Output of a DFT surrogate for real and hypothetical materials.

CaF2-type nickel disilicide (110)/orthorhombic strontium hafnate (010) stack by ML-r2SCAN+rVV10 with HSE06 band edges (remark: this method failed a lab check) → electron barrier 2.30 eV
rutile-type iridium oxide (110)/cubic aluminum phosphide (110) stack by ML-r2SCAN+rVV10 with HSE06 band edges (remark: this method failed a lab check) → electron barrier 1.10 eV
cubic scandium monosulfide (100)/trigonal SrMg2N2(10-11) stack by ML-r2SCAN+rVV10 with HSE06 band edges (remark: this method failed a lab check) → electron barrier 0.79 eV
orthorhombic SrSn(010)/3R-CuCrO2(1-102) stack by ML-r2SCAN+rVV10 with HSE06 band edges (remark: this method failed a lab check) → electron barrier 1.14 eV
cubic nickel monoaluminide (111)/tetragonal lanthanum oxytelluride (103) stack by ML-r2SCAN+rVV10 with HSE06 band edges (remark: this method failed a lab check) → electron barrier 1.18 eV
3C-Ag(100)/orthorhombic SrSi6N8(100) stack by ML-r2SCAN+rVV10 with HSE06 band edges (remark: this method failed a lab check) → electron barrier 2.10 eV
rhombohedral Bi3Se4(0001)/titanium dioxide (101) (I41/amd) stack by ML-r2SCAN+rVV10 with HSE06 band edges (remark: this method failed a lab check) → electron barrier 0.32 eV
orthorhombic Cu2SnTe3(010)/cubic sodium fluoride (100) stack by ML-r2SCAN+rVV10 with HSE06 band edges (remark: this method failed a lab check) → electron barrier 4.64 eV
pyrite-type palladium diarsenide (100)/orthorhombic bismuth indate (100) stack by ML-r2SCAN+rVV10 with HSE06 band edges (remark: this method failed a lab check) → electron barrier 1.60 eV
tetragonal Nb3Si(100)/monoclinic bismuth vanadate (010) stack by ML-r2SCAN+rVV10 with HSE06 band edges (remark: this method failed a lab check) → electron barrier 0.32 eV
cubic cobalt disilicide (111)/orthorhombic lanthanum ferrite (100) stack by ML-r2SCAN+rVV10 with HSE06 band edges (remark: this method failed a lab check) → electron barrier 0.95 eV
face-centered cubic gold(110)/orthorhombic silver sulfate (001) stack by ML-r2SCAN+rVV10 with HSE06 band edges (remark: this method failed a lab check) → electron barrier 1.68 eV